Surrogate-model predictions

1. 4H-silicon carbide [P6₃mc], Si_C-Mg_Si pair: ML-predicted DFT-HSE06 E_b (energy cost of separating the pair) for Mg_Si⁺ + Si_C⁺ + 3 h⁺ -> (Mg_Si–Si_C)⁵⁺ 3.01 eV
2. hafnium dioxide [Pca2₁], Nb_Hf-Al_Hf pair: ML-DFT-HSE06 E_b (energy cost of separating the pair) for Al_Hf⁻ + Nb_Hf³⁻ -> (Al_Hf–Nb_Hf)⁴⁻ -0.16 eV